Estimated by a model fitted to DFT

Compound; Space group; System; Functional; Remark; Result
wurtzite AlN; P63mc; interstitial Fe next to interstitial Li; surrogate HSE06; -; binding energy of the neutral pair 0.65 eV
rhombohedral LaAlO3; R-3c; Ge_Al substitution paired with selenium at an oxygen site; estimated HSE06; -; fixed-charge binding energy for Ge_Al(+1) + Se_O(+2) → Ge_Al–Se_O(+3) -0.21 eV
zinc-blende ZnSe; -; empty Zn lattice site next to the Se_Zn substitutional defect; ML-predicted HSE06; -; fixed-charge binding energy (q = +1) 0.52 eV
sapphire (Al2O3); -; Sr on Al's site next to a vacancy of O; ML-predicted HSE06; -; stabilization energy of the pair in Sr_Al(-1) + v_O(+1) → Sr_Al–v_O(0) 2.21 eV
hafnon (HfSiO4); -; nearest-neighbour configuration of In occupying one Hf site and the Si monovacancy; ML-predicted HSE06; -; charge-neutral pair binding energy 0.86 eV
α-quartz SiO2; P3221; Nb substituting for Si directly beside substitutional Te on the O site; ML-predicted HSE06; -; binding energy of the +1 complex 1.06 eV
rutile SnO2; P42/mnm; Ag_Sn-Li_i pair; estimated HSE06; shallow levels aren't counted; position of the 0/-1 level above the VBM 1.02 eV
wurtzite ZnO; P63mc; O monovacancy immediately neighbouring the Cd-on-Zn substitution; ML-estimated HSE06; shallow levels aren't counted; +2/0 charge-state transition energy above the VBM 1.5 eV
4H-SiC; P63mc; Co interstitial beside a Ti atom occupying a Si site; surrogate HSE06; shallow levels aren't counted; thermodynamic +1/0 level above the valence band 2.22 eV
zinc-blende ZnS; F-43m; tantalum replacing a zinc atom paired with the zinc vacancy; estimated HSE06; -; neutral binding energy 2.55 eV
orthorhombic Si2N2O; -; first-neighbour pair formed by substitutional Be on the Si site and C occupying one N site; estimated HSE06; shallow levels aren't counted; ε(-1/-2) referenced to the valence band edge 2.81 eV
monoclinic HfO2; P21/c; nearest-neighbour configuration of substitutional S on the O site and interstitial Co; ML-predicted HSE06; -; binding energy (positive if they attract) (S_O(0) + Co_i(0) → S_O–Co_i(0)) 0.44 eV
Si (elemental silicon); -; defect pair of vanadium at a substitutional site and F at an interstitial site; ML-predicted HSE; shallow levels aren't counted; acceptor ionization energy (0/-) 1.09 eV
zinc-blende GaSb; F-43m; nearest-neighbor pair of a H atom at an interstitial site and P at a Ga site; ML-HSE06; -; binding energy (positive if they attract) (between neutral defects) 1.31 eV
In0.5Ga0.5As, with In and Ga in alternate (001) planes (the real alloy is mostly random); -; Cu_In-Zr_Ga complex; ML-estimated HSE06; -; binding energy of the neutral pair 0.92 eV
antiferrodistortive SrTiO3; -; complex of an extra, interstitial hydrogen atom and a potassium atom at an interstitial site; surrogate HSE06; -; binding energy (Fermi level at the host's own trapped hole's level) -0.05 eV
ZrO2; -; +1 state of interstitial Re, monoclinic; estimated HSE06; -; diffusion barrier 3.12 eV
Hf0.5Zr0.5O2 in hafnia's polar orthorhombic form, with Hf and Zr in alternate (001) planes; -; Cd occupying one Zr site next to the V_Zr defect; estimated HSE06; -; pair binding energy at total charge -1 0.93 eV
ZB InP; -; Be_In-Cl_P pair; estimated HSE06; -; charge-conserving binding energy for Be_In(-1) + Cl_P(+1) → Be_In–Cl_P(0) 0.72 eV
bulk 2H-MoS2; -; Ta-on-Mo substitution as a nearest neighbour of the Be-on-Mo substitution; ML-estimated HSE06; -; binding energy associated with Be_Mo(-2) + Ta_Mo(-1) → Be_Mo–Ta_Mo(-3) -0.85 eV
β-Si3N4; -; complex of Ga on the Si sublattice and the Si vacancy at nearest-neighbour separation; ML-estimated HSE06; -; binding energy (positive if they attract) (Ga_Si(-1) + v_Si(-3) → Ga_Si–v_Si(-4)) -1.26 eV
β-Ga2O3; -; interstitial F next to a Li_i interstitial; estimated HSE06; shallow levels aren't counted; distance of the +2/+1 level below the conduction band 3.97 eV
wurtzite GaN; -; N at an interstitial site with an extra Cl atom between lattice sites as its nearest neighbour; surrogate HSE06; -; binding energy (positive if they attract) (between neutral defects) 1.7 eV
bixbyite In2O3; -; 1NN complex of W on the In sublattice with the Re-on-In substitution; surrogate HSE06; -; defect-pair binding energy for Re_In(+1) + W_In(+3) + e⁻ → Re_In–W_In(+3) -0.12 eV
diamond (C); -; complex of Na at a C site and O in place of one C atom; estimated HSE06; shallow levels aren't counted; +1/0 level relative to the VBM 1.49 eV
BN; F-43m; nearest-neighbour configuration of Y at a site normally held by B and a single Si atom replacing B; ML-predicted HSE06; -; pair binding energy at total charge -1 0.97 eV
quartz-type GeO2; -; Mg occupying one Ge site next to Hf occupying one Ge site; ML-estimated HSE06; shallow levels aren't counted; ε(0/-1) measured down from the conduction band edge 2.62 eV
fluorite CeO2; -; one K atom in place of a host Ce atom as a nearest neighbour of an empty O lattice site; ML-predicted HSE06; -; pair binding energy (K_Ce(0) + v_O(+2) → K_Ce–v_O(+2)) 0.72 eV
diamond-cubic Ge; -; complex of a Br substitutional and interstitial vanadium; ML-estimated HSE06; shallow levels aren't counted; ε(+2/+1) − Ev 0.27 eV
wurtzite BeO; P63mc; Fe on the Be sublattice and the Ga_Be substitutional defect side by side; surrogate HSE06; -; E_B (neutral) 1.3 eV
CdTe; -; +1 state of Pt on interstitial sites, zinc-blende; estimated r2SCAN; -; activation energy for migration 0.47 eV
BAs; F-43m; diffusing Re interstitials carrying total charge +1, zinc-blende; ML-predicted HSE06; -; rate-limiting migration barrier 2.33 eV